Estimated by a model fitted to DFT

Compound; Method; Remark; Work of separation [J/m²]
Hf (0001)/Ni₂Si (100) (Co2Si type) interface; ML-r2SCAN+rVV10; this method has passed no lab check, and failed one on pairs that react; 4.28
P6₃mc AlN (10-10) deposited on Pna2₁ ZnGeN₂ (100); ML-r2SCAN+rVV10; -; 4.18
I4₁/amd Sn (110) deposited on Pm-3m TbHg (100); ML-r2SCAN+rVV10; -; 2.41
Fm-3m YPo (100) deposited on I4₁md TaP (001); ML-r2SCAN+rVV10; -; 2.09
Pbam Ru₅Si₃ (010) deposited on Fm-3m PbS (111); ML-r2SCAN+rVV10; this method failed a lab check: work of separation; 1.44
Os (0001)/C-terminated Ti₃AlC (111) (antiperovskite type) interface; ML-r2SCAN+rVV10; this method has passed no lab check, and failed one on pairs that react; 5.76
R-3 La₄Ti₃O₁₂ (0001) deposited on P6₃/mmc BaNiO₃ (10-10); ML-r2SCAN+rVV10; -; 1.02
Cmcm Pd₃Te₂ (110) deposited on Pnma NiSi (011); ML-r2SCAN+rVV10; -; 2.48
P6/mmm YCu5(11-21) on P63/mmc Dy(10-11); ML-r2SCAN+rVV10; -; 2.74
P-6m2 MoP (10-10) deposited on Pm-3m MgAu (110); ML-r2SCAN+rVV10; -; 2.06
Pnma IrGe (101) deposited on Fm-3m Pt (110); ML-r2SCAN+rVV10; -; 3.72
Pm-3m TaIr3(111) on P42/m La2Pd2O5(110); ML-r2SCAN+rVV10; this method failed a lab check: work of separation; 2.1